Estimated by a model fitted to DFT

Compound	Symmetry	System	Method	Remark	Result
zircon (ZrSiO4)	-	nearest-neighbor pair of scandium replacing a zirconium atom and a Be_Si substitution	ML-estimated HSE06	-	binding energy (positive if they attract) (Be_Si(+1) + Sc_Zr(0) → Be_Si–Sc_Zr(+1)) 0.79 eV
germanium	-	first-neighbour pair formed by the C-on-Ge substitution and substitutional Sb on the Ge site	ML-predicted HSE06	-	pair binding energy (C_Ge(0) + Sb_Ge(+1) → C_Ge–Sb_Ge(+1)) -0.05 eV
wurtzite GaN	-	first-neighbour pair formed by B substituting for Ga and Ti occupying one Ga site	estimated HSE06	shallow levels aren't counted	(+1/0) level measured from the valence band maximum 2.8 eV
4H-SiC	-	In at a Si site paired with a N atom at an interstitial site	ML-HSE06	-	stabilization energy of the pair in In_Si(-1) + N_i(-1) → In_Si–N_i(-2) -0.5 eV
ceria (CeO2)	-	complex of Sc at a site normally held by Ce and Mn at an interstitial site at nearest-neighbour separation	ML-HSE06	-	binding energy for E_F pinned at mid-gap 1.45 eV
hexagonal GeO2	-	Li substituting for Ge and Te on the O sublattice side by side	surrogate HSE06	-	binding energy (positive if they attract) (Li_Ge(+1) + Te_O(+2) → Li_Ge–Te_O(+3)) 7.01 eV
HfO2	P21/c	vacancy-assisted N on O sites (with V_O) in charge state +1, monoclinic	surrogate r2SCAN	-	diffusion barrier 2.26 eV
2H-AlN	-	Al_N-Mn_i pair	ML-estimated HSE06	shallow levels aren't counted	transition level above valence band (+5/+4) 0.89 eV
zinc-blende GaAs	-	extra Mn atom between lattice sites adjacent to Mg at a site normally held by Ga	ML-estimated HSE06	shallow levels aren't counted	0/-1 thermodynamic level (from VBM) 1.21 eV
wurtzite BeO	-	one La atom in place of a host Be atom and the V_Be defect on neighbouring sites	ML-HSE06	-	binding energy (positive if they attract) (La_Be(-1) + v_Be(-2) → La_Be–v_Be(-3)) 0.27 eV
cubic InP	F-43m	P-on-In substitution and Y on the In sublattice on neighbouring sites	estimated HSE06	shallow levels aren't counted	(+1/0) level measured from the valence band maximum 1.01 eV
HfSiO4	I41/amd	nearest-neighbor pair of a C_i interstitial and a C_Si substitution	ML-HSE06	shallow levels aren't counted	ε(+4/+2) above the valence band maximum 2.38 eV
β-Si3N4	-	complex of Ge replacing a Si atom and interstitial Li	ML-HSE06	shallow levels aren't counted	-1/-3 level relative to the VBM 5.68 eV
SnO	P4/nmm	Fe interstitial [+2], tetragonal	estimated HSE06	-	activation energy for migration 0.66 eV
cubic CaF2	-	B_Ca-Mg_Ca pair	ML-HSE06	-	stabilization energy of the pair in B_Ca(+2) + Mg_Ca(+1) → B_Ca–Mg_Ca(+3) -0.06 eV
alpha-quartz SiO2	-	interstitial Si beside a Cr atom at an interstitial site	surrogate HSE06	-	energy lowering upon pairing, Cr_i(+1) + Si_i(+1) → Cr_i–Si_i(+2) 0.92 eV